# Estimates from a network trained on simulations for real and hypothetical materials (not calculations)

| Formula | Space group | Functional | ⟨ε_2^inter⟩ (800–2500 nm) |
|---|---|---|---|
| Cr12Ga2Mo3C7 | P4/mmm | ML-r²SCAN | 42.0 |